Estimates, from a fitted model

# ML-estimated Debye temperature Θ_D [K]; ML-estimated energy of formation [eV/atom]
GdPd₂Ge (Fm3̄m, #225) | 205 -0.91
DySbPt | 254 -1.28
SrTl₂GeSe₄ | 154 -0.86
Zr4Sc3Ge4 | 387 -0.90
ErRh₄C₄ | 392 -0.21
BaAsLi | 263 -1.11
Co₁.₃₉Fe₀.₆₁CrSi (F4̄3m, #216) | 487 -0.33
KGd₂AgTe₄ | 169 -1.32